Machine-learning estimates for possibly hypothetical materials (not calculations).

Na4PbO3 (sodium lead oxide) [Cc] was studied in ML-HSE06, on the structure from r²SCAN+U, where its optical dielectric constant equals 3.41.
BiMoO4F [C2/m] was studied in ML-HSE06, where its optical dielectric constant equals 3.45.
Within ML-HSE06, HoWO4Cl [C2/c] is found to have an optical dielectric constant of 3.30.
AgGaO2 (silver gallium oxide) [R-3m] was studied in ML-r²SCAN, where its optical dielectric constant equals 5.61.
Within ML-HSE06, Ag2P4O11 [C2/m] is found to have an optical dielectric constant of 2.63.
BaCuSeF [P2] was studied in ML-r²SCAN, where its optical dielectric constant equals 5.43.
Within ML-HSE06, Ba2WMoO8 (barium tungsten molybdenum oxide) [I-4] is found to have an optical dielectric constant of 3.20.
Within ML-r²SCAN+rVV10 and HSE06, Rb2MnS2 [Ibam] is found to have an optical dielectric constant of 3.54.
Gd2W3O12 (gadolinium tungstate) [Ia-3d] was studied in ML-PBE0, where its optical dielectric constant equals 2.65.
Sc14Al7CN22 [Pca21] was studied in ML-HSE06, where its optical dielectric constant equals 6.66.
Rb3BAs2 [C2/c] was studied in ML-HSE06, where its optical dielectric constant equals 4.26.
Sr3Ga4O9 (strontium gallium oxide) [P-1] was studied in ML-r²SCAN0, where its optical dielectric constant equals 2.87.
RbPrSiS4 [Ibca] was studied in ML-HSE06, where its optical dielectric constant equals 4.14.
Within ML-r²SCAN, FrBiSe2 (francium bismuth selenide) [R-3m] is found to have an optical dielectric constant of 8.5.
Within ML-r²SCAN+U+rVV10 and HSE06, Ni(SO4)2 [C2/m] is found to have an optical dielectric constant of 4.36.
AgTiTeO6 [Cc] was studied in ML-r²SCAN and HSE06, where its optical dielectric constant equals 5.41.